Machine-learned estimates follow: all values approximate what the named method would give, and none is a calculation or measurement. Some random noise has been added.

Our ML-r2SCAN estimate of the relaxed separation energy per unit area for the Pt(111)/B-ended TiB2(0001) (aluminium diboride structure) boundary decorated with 7.2e14 atoms/cm² of N (remark: not checked against measurements) is 2.1 J/m2.
For Ni at an interstitial site trapped by a vacancy decorated with three Zn on adjacent substitutional sites in Si, the sequential binding energy (energy with which the preformed neutral cluster holds one further neutral interstitial) at the ML-HSE06 level of theory is 1.7 eV.
Question: For a single Zn interstitial with a single Cu atom replacing Ga as its nearest neighbour in zinc-blende GaSb, what is the binding energy (separated minus paired, all defects neutral) in ML-HSE06? Answer: 1.8 eV.
Density functional theory with ML-HSE06 puts the pairing energy (isolated neutral defects minus neutral pair, positive if bound) for a single Ru interstitial immediately neighbouring a single Pt atom replacing Ge in germanium at about 1.1 eV.
The ML-r2SCAN result for the relaxed separation work (lower of the values for leaving the impurity on the film or on the substrate) of the Al(111)/molybdenum disilicide-type MoSi2(101) junction incorporating 11.1 atoms of Ti per square nanometre (remark: not checked against measurements) is about 3.3 J/m².
